Properties predicted by machine learning for known or invented materials (not calculations).

formula & symmetry & method & bulk modulus [GPa] \\
\hline
AsO$_{4}$Ti & I4$_{1}$/amd & ML-r²SCAN & 171 \\
Na$_{2}$PuS$_{4}$Y & P2/m & ML-r2SCAN+rVV10 & 49.7 \\